Estimated by a model fitted to DFT

Crystal  System  Theory  Binding energy of the complex for In_Hf′ + Ni_i′′ → (In_Hf-Ni_i)′′′ (positive means attraction) [eV]
monoclinic HfO2  nickel–indium defect pair (Ni_i–In_Hf)  estimated hybrid DFT (HSE06)  0.28